Values estimated by a neural network for possibly hypothetical materials

ML-r2SCAN meta-GGA predicts that PdAu4Al5 [P4/mmm] has a CIELAB lightness L* of 88.1.
ML-r2SCAN meta-GGA predicts that Zr$_{5}$Si$_{2}$P$_{3}$Pt$_{5}$ [P-42$_{1}$m] has a CIELAB lightness L* of 74.8.
ML-r2SCAN meta-GGA predicts that Ga$_{4}$Nb$_{3}$O$_{4}$ [Amm2] has a CIELAB lightness L* of 75.6.
ML-r2SCAN meta-GGA gives Mn$_{2}$MoPt [Fm-3m] a CIELAB lightness L* of 80.5.
ML-r2SCAN meta-GGA predicts that HfSc$_{3}$Ag$_{2}$ [Pmc2$_{1}$] has a CIELAB lightness L* of 76.8.
ML-r2SCAN meta-GGA predicts that CaTi$_{4}$Ir$_{5}$ [P4/mmm] has a CIELAB lightness L* of 76.3.
ML-r2SCAN meta-GGA predicts that U$_{3}$Ta$_{2}$Mn$_{10}$Ge$_{8}$ [P2/m] has a CIELAB lightness L* of 76.5.
ML-r2SCAN meta-GGA gives Nb2Al15Ga15C16 [P3m1] a CIELAB lightness L* of 67.7.